Estimates, from a fitted model

entry: FeKTe₂O₆ | ML-estimated forbidden gap | 2.9 electron volts

In what follows, the ML-estimated thermal conductivity of MgSnF6 is taken as 3.72 W/m·K.